formula & symmetry & system & theory & remark & result \\
\hline
tetragonal Ca4As2O(001) on X1-La2SiO5(100), lattice match 2 & - & - & ML-r2SCAN+rVV10 & this method failed a lab check & work of separation 1.05 J/m^2 \\
cubic NiAl(110) on cubic Ca3BiN(110) & - & - & ML-r2SCAN+rVV10 & this method failed a lab check & work of separation 1.06 J/m^2 \\
cubic BCaRu3 & Pm-3m & (221)-oriented surface & ML-r²SCAN & - & work function Φ 3.71 eV \\
Cr(110) on PbWO4(101) (scheelite structure) & - & - & ML-r2SCAN+rVV10 & this method failed a lab check & work of separation 1.17 J/m^2 \\